Properties predicted by machine learning (not simulated directly):

Q: What does an ML model of a learned potential give for a-Si0.73Ta0.27OxNy (N/(N+O) = 0.1)?
A: The volumetric mass density is 3.64 g/cm3.

Q: What does ML-r2SCAN give for Cd2AlPaO6 (P21/c)?
A: The predicted electronic band gap is 3.00 eV.

Q: What does ML-r2SCAN+rVV10 with HSE06 band edges give for F replacing S in CdIn4Sb4S (R3m) (remark: further charges may be stable)?
A: The acceptor ionization energy (0/-) is 0.32 eV.

Task: estimate the ML-r2SCAN with HSE06 band edges result for a missing As atom in InAsO4 (indium arsenate) (I41/amd) (remark: further charges may be stable).
Answer: donor level (+/0) above Ev 2.49 eV

Q: What does an ML model of a dielectric-dependent hybrid with spin–orbit coupling give for KAsO3/BaHf0.5Sn0.5O3 on SrZr0.5Hf0.5O3(001) (remark: this method failed a lab check)?
A: The conduction band offset ΔEc (positive if lower in KAsO3) is 3.95 eV.

Task: estimate the ML-r2SCAN result for the LiSr2ReN4(10-1) surface (P21/m).
Answer: ionization potential (IP) 3.10 eV

Q: What does ML-r2SCAN+rVV10 give for a-As27Se59Sn14 (remark: a learned potential made the glass)?
A: The formation energy E_f is -0.13 eV per atom.

Q: What does ML-r2SCAN+rVV10 give for La2YIn3Te6 (C2/m)?
A: The me* is 0.65 m_e.

Task: estimate the ML-r2SCAN result for the YScAg2(331) surface (Fm-3m).
Answer: workfunction 3.29 eV

Q: What does ML-r2SCAN+rVV10 give for K2Ag2SnTe4 (P2/c)?
A: The valence-band hole effective mass is 0.66 m_e.

Q: What does ML-r2SCAN+rVV10 give for amorphous Ga63Si37 oxide (remark: a learned potential made the glass)?
A: The E is 81 GPa.

Task: estimate the ML-r2SCAN result for the YBi3O9(10-11) surface (P-31m) (from the bulk band edges).
Answer: ionization potential (IP) 7.62 eV

Task: estimate the ML-r2SCAN result for paired Al-on-Nb and Nb-on-Al antisites in NbAl2 (Cmmm) (charge: 0).
Answer: antisite pair formation energy (nearby sites) 1.75 eV

Q: What does ML-r2SCAN+rVV10 give for a PtTe contact to HfSe2 monolayer?
A: The rigid work of separation is 0.29 J/m².

Q: What does ML-r2SCAN give for a neutral missing Te atom in TlGe2Te3 (Imm2) (in the tellurium-rich limit)?
A: The defect formation energy is 0.83 eV.

Q: What does ML-r2SCAN give for Zr5Si3 on β-Ga2O3(001)?
A: The γ_int is -1.99 J/m².